Estimates, from a fitted model

Table. ML-estimated volume per atom V₀ [Å³].
Fe2S2O7 | 11.88
R-3 CaRuF6 | 15.03
Tl2Ag3P3O11.92S0.08 | 13.40
CsC3Br7O3 | 26.8
YbZn2Bi2 | 27.3
Zr2P3Ag | 18.44
K2Rb2B10O17 | 12.46
GdIn4Ge2 | 23.7